Estimates for ideal, clean interfaces

ML-predicted r²SCAN+rVV10 gives the fcc Cu(110)/hexagonal C(0001) interface a W_sep of 0.54 J/m^2.
ML-predicted r²SCAN+rVV10 predicts that the orthorhombic ScGe2(010)/rhombohedral NaNO3(11-20) interface (remark: this method failed a lab check: work of separation) has a W_sep of 1.21 J/m^2.
ML-predicted r²SCAN+rVV10 gives the cubic TaIr3(100)/cubic TiC(100) interface a W_sep of 4.09 J/m^2.
ML-predicted r²SCAN+rVV10 predicts that Fm-3m GeTe(110) on R-3 Ba2BiSbO6(11-20) has a W_sep of 0.62 J/m^2.
ML-predicted r²SCAN+rVV10 gives Pm-3n V3Si(110) on Fd-3m C(111) (remark: this method failed a lab check: work of separation) a W_sep of 6.11 J/m^2.
ML-predicted r²SCAN+rVV10 gives the cubic CoSi(110)/rhombohedral RbSmSe2(10-14) interface (remark: this method failed a lab check: work of separation) a W_sep of 0.78 J/m^2.
ML-predicted r²SCAN+rVV10 gives P63/mmc VP(10-10) on Fm-3m Cu(100) a W_sep of 2.64 J/m^2.
ML-predicted r²SCAN+rVV10 predicts that the B2 YAg(100)/fcc Pb(110) interface has a W_sep of 2.17 J/m^2.
ML-predicted r²SCAN+rVV10 gives the orthorhombic CaTi2O4(001)/monoclinic Pd5B2(201) interface a W_sep of 2.26 J/m^2.
ML-predicted r²SCAN+rVV10 predicts that the hexagonal Co(0001)/Mn5Si3-type Y5Si3(0001) interface has a W_sep of 3.13 J/m^2.
ML-predicted r²SCAN+rVV10 predicts that P213 CoSi(111) on P63mc CdBr2(0001) [4H polytype] (remark: this method failed a lab check: work of separation) has a W_sep of 0.63 J/m^2.
ML-predicted r²SCAN+rVV10 predicts that the hexagonal MgB2(0001)/cubic SrSe(100) interface (remark: this method failed a lab check: work of separation) has a W_sep of 0.85 J/m^2.
ML-predicted r²SCAN+rVV10 predicts that the cubic SrHg(110)/orthorhombic TlF(001) interface (remark: this method failed a lab check: work of separation) has a W_sep of 1.21 J/m^2.
ML-predicted r²SCAN+rVV10 gives the bcc Mo(100)/Ruddlesden-Popper Ba2ZrS4(001) interface (remark: this method failed a lab check: work of separation) a W_sep of 1.63 J/m^2.
ML-predicted r²SCAN+rVV10 predicts that the cubic Cs2TeCl6(111)/rhombohedral BaTiF6(11-20) interface has a W_sep of 0.24 J/m^2.
ML-predicted r²SCAN+rVV10 predicts that the rhombohedral Y2C(0001)/rhombohedral RbIO3(11-20) interface (remark: this method failed a lab check: work of separation) has a W_sep of 6.07 J/m^2.
ML-predicted r²SCAN+rVV10 predicts that Fm-3m SnTe(111) on R-3m CsICl2(12-32) has a W_sep of 0.21 J/m^2.
ML-predicted r²SCAN+rVV10 gives the α-Pt2Si(112)/monoclinic BiO2(100) interface (remark: this method failed a lab check: work of separation) a W_sep of 1.54 J/m^2.
ML-predicted r²SCAN+rVV10 gives the cubic MgPd(110)/cubic YP(100) interface a W_sep of 1.43 J/m^2.
ML-predicted r²SCAN+rVV10 gives the tetragonal Cu2ZnGeS4(110)/cubic ZnS(110) interface a W_sep of 0.72 J/m^2.
ML-predicted r²SCAN+rVV10 gives the tetragonal WB(001)/cubic C(111) interface (remark: this method failed a lab check: work of separation) a W_sep of 5.28 J/m^2.
ML-predicted r²SCAN+rVV10 gives the WC-type MoP(10-10)/tetragonal ZrS(001) interface a W_sep of 1.72 J/m^2.
ML-predicted r²SCAN+rVV10 predicts that the pyrite-type PdAs2(111)/cubic Fe(111) interface has a W_sep of 3.92 J/m^2.
ML-predicted r²SCAN+rVV10 predicts that the Cu3Au(111)/HfO2(100) (polar orthorhombic hafnia structure) interface (remark: this method failed a lab check: a work of adhesion's change between two substrates) has a W_sep of 0.86 J/m^2.
ML-predicted r²SCAN+rVV10 gives the cubic BeSe(110)/orthorhombic RbO(011) interface a W_sep of 0.32 J/m^2.
ML-predicted r²SCAN+rVV10 gives the fcc Ni(100)/cubic SrMnO3(100) interface (remark: this method failed a lab check: work of separation) a W_sep of 2.99 J/m^2.
ML-predicted r²SCAN+rVV10 gives I41/amd Mo2N(001) on Pm-3m RbAu(110) (remark: this method failed a lab check: work of separation) a W_sep of 1.22 J/m^2.
ML-predicted r²SCAN+rVV10 predicts that the defect chalcopyrite ZnIn2Te4(100)/cubic GaSb(110) interface has a W_sep of 0.51 J/m^2.
ML-predicted r²SCAN+rVV10 predicts that the hexagonal SrCuAs(10-10)/hexagonal BeO(10-10) interface has a W_sep of 0.63 J/m^2.
ML-predicted r²SCAN+rVV10 gives the cubic SrHg(111)/fcc Al(100) interface a W_sep of 1.58 J/m^2.
ML-predicted r²SCAN+rVV10 predicts that the hexagonal MoN(10-11)/cubic Xe(111) interface (remark: this method failed a lab check: work of separation) has a W_sep of 0.43 J/m^2.
ML-predicted r²SCAN+rVV10 predicts that the RuAl(110)/SnO2-terminated BaSnO3(001) (cubic perovskite type) interface (remark: this method failed a lab check: a work of adhesion's change between two substrates) has a W_sep of 2.18 J/m^2.